crystal; space group; functional; shear modulus μ [GPa]
BGeAsS; P-1; ML-r2SCAN+rVV10; 26.7
Ca6Al13ZnRh10; C2/m; ML-r2SCAN; 41.6
NdSbCl3; C2/m; ML-r2SCAN+rVV10; 10.3
cadmium tin oxide Cd₂SnO₄; No. 82; ML-r2SCAN+rVV10; 19.1
Zr3Hf5; P4/mmm; ML-r2SCAN; 46.2
IrPt₃Mg₄ intermetallic; No. 164; ML-r2SCAN; 66
Y3Bi2Te; Pm-3; ML-r2SCAN; 35.4
Ni2PdIn3; P4/mmm; ML-r2SCAN; 41.2
Mg₄ZnHgBi₂Te₉; No. 182; ML-r2SCAN; 17.8
La₂ThScAlP₄O₁₈; No. 2; ML-r2SCAN+U; 56
ordered Cd₀.₅Zn₀.₅S₀.₂₅Se₀.₇₅; No. 5; ML-r2SCAN+rVV10; 21.6
Th4Te7; Fd-3m; ML-r2SCAN+rVV10; 19.1
Y₂Al₇Ag₅Pd₆Au₄; No. 38; ML-r2SCAN; 41.0
PtAsS₄; No. 10; ML-r2SCAN+rVV10; 24.1
zirconium scandium bismuth oxide Zr₂Sc₆Bi₅O₂₀; No. 12; ML-r2SCAN; 56
HfSeO₄; No. 14; ML-r2SCAN+rVV10; 38.7